Surrogate-model predictions

ML-predicted HSE06 run on cubic diamond (C), substitutional Ge on the C sublattice paired with a Ni interstitial (remark: shallow levels aren't counted) finished: 0/-1 transition level relative to the CBM (downward) = 1.05 eV